Learned estimates of DFT results for known or invented materials (not calculations).

Q: What does ML-r2SCAN+rVV10 give for sodium mercury arsenide (Na$_4$HgAs$_2$) in Amm2?
A: The electron effective mass is 0.257 electron masses.

Task: estimate the ML-r2SCAN result for the Rh-In-Zn compound Rh$_4$InZn$_6$ in P$\bar{3}$m1.
Answer: bulk modulus 149 GPa